These calculated values have been blurred a little, so none is exact

crystal	space group	system	theory	remark	result
rutile GeO2	-	N_O-V_O pair	approximate HSE06	-	neutral complex dissociation energy 0.74 eV
4H-SiC	-	Cl on C's site next to Si on C's site	approximate HSE06	-	binding energy (positive if they attract) (Cl_C(+2) + Si_C(0) → Cl_C–Si_C(+2)) 0.67 eV
α-Al2O3	-	C atom occupying an Al site next to a Mg atom occupying an Al site	approximate HSE06	-	binding energy of the -2 complex 0.12 eV
Si-I	-	extra, interstitial manganese atom	approximate HSE06	-	transition level for +2/+1 relative to the VBM 0.7 eV
HfZrO4	Pc	Mg on Hf's site next to a vacancy of O, an ordered alloy	approximate HSE06	-	binding energy (positive if they attract) (Mg_Hf(-2) + v_O(0) → Mg_Hf–v_O(-2)) -0.16 eV
alpha-quartz SiO2	P3221	complex of one Ga atom in place of a host Si atom and the Al_Si substitutional defect at nearest-neighbour separation	approximate HSE06	-	binding energy (positive if they attract) (Al_Si(0) + Ga_Si(0) → Al_Si–Ga_Si(0)) 0.64 eV
zinc-blende GaAs	-	Ga substituting for As	approximate HSE06	-	0/-1 ionization level above the VBM 0.24 eV
β-Si3N4	P63/m	Si on N's site next to Ti on Si's site	approximate HSE06	-	transition level above valence band (+1/0) 2.76 eV
β-Ga2O3	C2/m	vacancy on the Ga site beside substitutional S on the O sublattice	approximate HSE06	S_O–v_Ga can rearrange into a lower defect	thermodynamic charge transition level (0/-1) from the valence band 3.04 eV
wurtzite GaN	P63mc	P_N-Li_i complex	approximate HSE06	-	binding energy, neutral complex from neutral partners -0.01 eV
SiGe, ordered as zinc blende (the real alloy is random)	-	P_Ge-O_i pair	approximate HSE06	-	energy released by the reaction P_Ge(+1) + O_i(0) + 2 e⁻ → P_Ge–O_i(-1) 0.86 eV
monoclinic ZrO2	P21/c	C on O's site next to Sc on Zr's site	approximate HSE06	C_O–Sc_Zr(+3) has rearranged away from the named sites	complex binding energy with E_F at mid-gap 1.87 eV
crystalline InGaZnO4, with Ga and Zn ordered in rows	-	Mg-on-Zn substitution next to Li at a site normally held by Zn	approximate HSE06	-	ε(+1/0) above the valence band maximum 0.01 eV
wurtzite ZnO	P63mc	In on the Zn site next to an O vacancy	approximate HSE06	-	complex binding energy with E_F at the valence band's top -1.06 eV
wurtzite AlN	-	B on the Al site paired with a Ge atom occupying an Al site	approximate HSE06	-	binding energy (positive if they attract) (between neutral defects) -0.26 eV
BN	F-43m	Si substituting for B next to a vacancy on the N sublattice	approximate HSE06	-	0/-1 thermodynamic level (from VBM) 4.35 eV
bixbyite Y2O3	-	Si substituting for Y as a nearest neighbour of the Zr_Y substitutional defect	approximate HSE06	-	neutral-state association energy 0.82 eV
monoclinic HfO2	-	nearest-neighbour configuration of a single Ca atom replacing Hf and Lu occupying one Hf site	approximate HSE06	the host may rearrange around Ca_Hf–Lu_Hf(0); the host may rearrange around Ca_Hf(0)	association energy for Ca_Hf(0) + Lu_Hf(0) → Ca_Hf–Lu_Hf(0) 0.58 eV
molybdenite (MoS2)	P63/mmc	Ta occupying one Mo site and the F-on-S substitution on neighbouring sites	approximate HSE06	-	(0/-1) level measured from the valence band maximum 1.49 eV
La2O3	-	N_int carrying total charge +3, hexagonal	approximate HSE06	-	activation energy for migration (within the (0 0 1) plane) 0.79 eV
zinc-blende CdTe	-	P substituting for Te as a nearest neighbour of the Ag_Cd substitutional defect	approximate HSE06	the host may rearrange around Ag_Cd–P_Te(0)	transition level above valence band (0/-1) 0.07 eV
rock-salt MgO	-	Sc_Mg-V_O pair	approximate HSE06	-	binding energy of the +3 complex -1.46 eV
zircon, ZrSiO4	-	La_Zr-N_O complex	approximate HSE06	-	binding energy (positive if they attract) (Fermi level at mid-gap) -0.57 eV
CuAu-I ordered InGaAs2	P-4m2	Zn_Ga-H_i complex, an ordered alloy	approximate HSE06	-	binding energy with the Fermi level at the conduction band's bottom 0.28 eV